Learned estimates of DFT results:

Crystal; Space group; System; Functional; Remark; Result
LaAgCaS3; P2_1/m; 300 K; ML-DFT-r2SCAN; -; wave-like tunneling share of κL in percent 14.3
Rh9TcTa2; P321; -; ML-DFT-r2SCAN; -; interband ε2 at 1.5 eV 42.5
Mg3HgSc3Ge2; P-62m; -; ML-DFT-r2SCAN; -; volume-normalised absorption cross-section of a small spherical particle in water over 400–700 nm 14.4 μm²/μm³
GaZnSbO; R3m; -; ML-DFT-HSE06; -; birefringence 0.327
Cu3Pd2Zr2; C2/m; -; ML-DFT-r2SCAN; -; longitudinal sound velocity 4.96 km s⁻¹
Er2SnO4Se; Pbcm; at 300 K; ML-DFT-r2SCAN; -; κph with boundary scattering for 100 nm grains 2.37 W/(m K)
Rh(111)/TiSi(110) stack; -; -; ML-r²SCAN+rVV10; -; work function of the film minus that of the substrate 1.07 eV
Fe7V14TiTa2O32; Imma; -; ML-r²SCAN+U; -; E(lowest non-FM order) − E(FM) -158 meV per magnetic atom
Au2Ca4BaO8; I4/mmm; interstitial oxygen (O_i), defect formation energy minimized over growth conditions; ML-r²SCAN with HSE06 band edges; further charges may be stable; formation energy E_f of the defect with charge -1 for a Fermi level at the top of the valence band 3.33 eV
Zn15MgAg8B8O32; I-4; -; ML-r²SCANh; -; magnetic moment per atom 0.000 Bohr magnetons per atom
Ca2Cu4InTe3; P-4m2; -; ML-DFT-r2SCAN; -; elastic stiffness constant C33 98 GPa
BaSrPdCu; R3m; -; ML-DFT-r2SCAN; -; interband ε2 at 3 eV 6.23
Y2Co7Al3; P2/m; -; ML-DFT-r2SCAN; -; lateral contraction ratio ν 0.277
PdSb2 on Si(001), with segregated Al; -; -; ML-r²SCAN with HSE06 band edges; this method failed a lab check; Schottky barrier to the valence band 0.47 eV
AlYb2SbO6; I4/m; -; ML-DFT-r2SCAN; -; RMS Fermi velocity 0.85 ×10⁵ m/s
Ir2Ti2Th; P4/mbm; -; ML-DFT-r2SCAN; -; ρλ product along the least favorable axis 18.0 ×10⁻¹⁶ Ω m²
CaAu2B2; Fddd; -; ML-DFT-r2SCAN; -; ΘD 247 K
MnRb2S2; Ibam; -; ML-DFT-r2SCAN; -; paramagnetic Curie temperature θp -735 K
Ag4Ni8Te2As3Se4; I4_1/amd; -; ML-r²SCAN+rVV10; -; volume-normalised absorption cross-section of a small spherical particle in water over 400–700 nm 22.2 μm²/μm³
SrZnTe2O7; Ama2; -; ML-DFT-r2SCAN; -; largest shear piezoelectric strain coefficient 6.8 pC/N
Y5Ga6Cu3Ge5Ir6; Cmmm; -; ML-DFT-r2SCAN; -; ρλ 23.3 ×10⁻¹⁶ Ω m²
Ca3O4; I4_1/amd; (001) surface; ML-r²SCAN+U; -; position of filled surface states above the valence band edge 0.209 eV
FeCu3Ca4Si8O24; P1; -; ML-r²SCAN+U; -; energy separation to the next valence band of the same spin 0.256 eV
In3AgAs2Te2; P-4m2; -; ML-r²SCAN+rVV10; -; DOS at the Fermi level 0.0100 per eV per atom